Machine-learning estimates, not calculations

[estimated r²SCAN+rVV10] film of Pm3̄n V₃Sb(110) on I4₁md NbP(001): work of separation (WoS) = 5 J/m^2
[estimated r²SCAN+rVV10] film of F4̄3m GaAs(111)A on F4̄3m AlP(111)A: work of separation (WoS) = 1.7 J/m^2
[estimated r²SCAN+rVV10] Fm-3m NbC(100) on P63/mmc Ta3AlC2(0001): work of separation (WoS) = 4.1 J/m^2
[estimated r²SCAN+rVV10] HfO₂(110) (polar orthorhombic hafnia structure)–Be(0001) interface (remark: this method failed a lab check: a work of adhesion's change between two substrates): interfacial cleavage energy = 1.6 J/m^2
[estimated r²SCAN+rVV10] film of P6₃/mcm Ta₅N₆(101̄0) on Cmcm ZrSi₂(010): work of separation (WoS) = 4.6 J/m^2
[estimated r²SCAN+rVV10] film of P6₃/mmc Ti₂AlN(0001) on R3̄c NdAlO₃(112̄0) (remark: this method failed a lab check: work of separation): work of separation (WoS) = 2.6 J/m^2
[estimated r²SCAN+rVV10] R-3m PtCoO2(01-12) on Pm-3m HoTl(110): work of separation (WoS) = 3.1 J/m^2
[estimated r²SCAN+rVV10] film of P2₁/c MoO₂(101̄) on Fm3̄m Co(111): work of separation (WoS) = 2.1 J/m^2